Surrogate-model predictions

estimated DFT-HSE06 run on wurtzite AlN, As-Y pair (As_{N}–Y_{Al}) finished: pairing energy for p-type limit, EF = Ev (isolated defects minus complex) = 0.96 eV
ML-DFT-HSE06 run on beta-Ga2O3 in C2/m, Hf-N pair (Hf_{Ga}–N_{i}) (remark: shallow levels aren't counted) finished: E(2+/+) - E_VBM = 1.82 eV
surrogate DFT-HSE06 run on cuprite (Cu2O), Sn-Cr pair (Sn_{Cu}–Cr_{i}) (remark: shallow levels aren't counted) finished: E(2+/+) - E_VBM = 0.5 eV
ML-estimated DFT-HSE06 run on zinc-blende SiC, F-O pair (F_{C}–O_{Si}) (remark: shallow levels aren't counted) finished: E(3+/+) - E_VBM = 1.2 eV
ML-estimated DFT-HSE06 run on In2O3 in Ia-3, Ta migration by the interstitial mechanism, bixbyite, charge +2 finished: migration barrier = 1.67 eV
ML-estimated DFT-HSE06 run on alpha-quartz SiO2, Li-Sn pair (Li_{Si}–Sn_{Si}) (remark: shallow levels aren't counted) finished: E(+/0) - E_VBM = 1.73 eV
surrogate DFT-HSE06 run on cubic GaP, Y-Co pair (Y_{Ga}–Co_{i}) finished: pairing energy for (Y_{Ga}-Co_{i})^+ formed from Y_{Ga}^0 + Co_{i}^+ (isolated defects minus complex) = 0.22 eV
ML-DFT-HSE06 run on tetragonal rutile SnO2, S-Cu pair (S_{O}–Cu_{i}) finished: pairing energy for (S_{O}-Cu_{i})^+ formed from S_{O}^0 + Cu_{i}^+ (isolated defects minus complex) = 0.47 eV
surrogate DFT-HSE06 run on zinc-blende BAs, Pt_{i} diffusion, q=0 finished: migration barrier = 1.18 eV
estimated DFT-HSE06 run on molybdenite (MoS2) in P63/mmc, Cl-Ge pair (Cl_{S}–Ge_{Mo}) finished: pairing energy for (Cl_{S}-Ge_{Mo})^- formed from Cl_{S}^+ + Ge_{Mo}^2- (isolated defects minus complex) = 1.38 eV
ML-predicted DFT-HSE06 run on m-HfO2, B-F pair (B_{Hf}–F_{O}) (remark: shallow levels aren't counted) finished: E(2+/+) - E_VBM = 0.44 eV
surrogate DFT-r2SCAN run on rutile TiO2, P_{i} diffusion, q=-1 finished: migration barrier = 1.3 eV